- Mn$_{3}$(SeO$_{3}$)$_{4}$ (P2$_{1}$/c): ML-r²SCAN+U log-log slope of magnetic moment versus volume 0.09
- ScCo$_{2}$RhB (P4/mmm): ML-r2SCAN log-log slope of magnetic moment versus volume 2.23
- Gd$_{2}$Si$_{2}$O$_{7}$ (P4$_{1}$2$_{1}$2): ML-r2SCAN log-log slope of magnetic moment versus volume 0.00
- Mg$_{3}$Mn$_{2}$NiPd$_{12}$Au (Fddd): ML-r2SCAN log-log slope of magnetic moment versus volume 0.28
- KNiFeF6 (P-31c): ML-r²SCAN+U log-log slope of magnetic moment versus volume -0.01
- Al$_{6}$VPO$_{14}$ (C2/c): ML-r2SCAN log-log slope of magnetic moment versus volume 0.51
- Fe$_{2}$Ag$_{3}$Al (Cmmm): ML-r2SCAN log-log slope of magnetic moment versus volume 0.46
- ScCr$_{2}$InNi$_{2}$O$_{12}$ (P31m): ML-r²SCAN+U log-log slope of magnetic moment versus volume 0.64